Surrogate-model predictions

estimated HSE06 predicts that the K_Be-Cu_i pair in wurtzite BeO has a binding energy with pair and constituents neutral of 7.03 eV.